Formula & Symmetry & Case & Method & Remark & Valence band maximum below the vacuum level [eV] \\
\hline
BNa$_2$O$_3$Rb & Pmmn & (110)-oriented surface, from the bulk band edges & ML-DFT-r2SCAN & - & 3.00 \\
KO$_4$Pu & C2/c & (110)-oriented surface, from the bulk band edges & ML-DFT-HSE06 & - & 6.60 \\
BaO$_4$Ti$_2$ & Pmmn & (001)-oriented surface, from the bulk band edges & ML-r2SCAN+U & - & 2.52 \\
C$_{17}$H$_{14}$CoN$_2$O$_4$ & P-1 & (011)-oriented surface, from the bulk band edges & ML-DFT-r2SCAN & - & 4.90 \\
B$_6$FLiO$_9$ & Pna2$_1$ & (110)-oriented surface, from the bulk band edges & ML-DFT-r2SCAN & - & 9.01 \\
melilite-type Ca$_2$Ge$_2$MgO$_7$ & - & (110)-oriented surface, from the bulk band edges & ML-DFT-HSE06 & - & 7.50 \\
As$_2$NiO$_4$ & P4$_2$/mbc & (100)-oriented surface, from the bulk band edges & ML-DFT-HSE06 & - & 7.73 \\
BiO$_{24}$P$_8$Sm & C2/c & (100)-oriented surface, from the bulk band edges & ML-DFT-r2SCAN & 4f levels left out & 8.47 \\
Ag$_2$BInSe$_4$ & Pmn2$_1$ & (010)-oriented surface, from the bulk band edges & ML-DFT-HSE06 & - & 5.65 \\
OSb$_2$Sr$_4$ & I4/mmm & (103)-oriented surface, from the bulk band edges & ML-r2SCAN+rVV10 & - & 2.11 \\
ZnFeSN & Pca21 & (010) surface, from the bulk band edges & ML-DFT-HSE06 & - & 6.41 \\
HfZrSnO6 & P-1 & (221) surface, from the bulk band edges & ML-DFT-r2SCAN & - & 7.54 \\
CaFeNO & Pca2$_1$ & (010)-oriented surface, from the bulk band edges & ML-DFT-HSE06 & - & 4.20 \\
pekovite (B$_2$O$_8$Si$_2$Sr) & - & (101)-oriented surface, from the bulk band edges & ML-DFT-HSE06 & - & 7.90 \\
Pb2Lu2O7 & Fd-3m & (110) surface, from the bulk band edges & ML-DFT-HSE06 & - & 6.72 \\
GeO$_2$ & C2/c & (110)-oriented surface, from the bulk band edges & ML-DFT-r2SCAN & - & 8.90 \\
BaCaAsF & P4/nmm & (101) surface, from the bulk band edges & ML-DFT-HSE06 & - & 3.38 \\
AgCl$_3$Mg & R-3c & (10-14)-oriented surface, from the bulk band edges & ML-DFT-r2SCAN & - & 7.12 \\
Ba$_2$O$_4$Tc & P2$_1$/c & (011)-oriented surface, from the bulk band edges & ML-r2SCAN+U & - & 2.54 \\
Be$_2$HgS$_4$Zn & I-42m & (102)-oriented surface, from the bulk band edges & ML-DFT-HSE06 & - & 6.61 \\
Cl$_3$Gd$_2$H$_2$I & P3m1 & (01-11)-oriented surface, from the bulk band edges & ML-r2SCAN+rVV10 & - & 6.48 \\
O$_5$TiZn$_3$ & P-3c1 & (0001)-oriented surface, from the bulk band edges & ML-DFT-HSE06 & - & 6.69 \\
SrZn3O4 & P2/c & (11-1) surface, from the bulk band edges & ML-DFT-r2SCAN & - & 5.01 \\
As$_3$Cd$_2$SbSn$_2$ & C2 & (001)-oriented surface, from the bulk band edges & ML-r2SCAN+rVV10 & - & 4.46 \\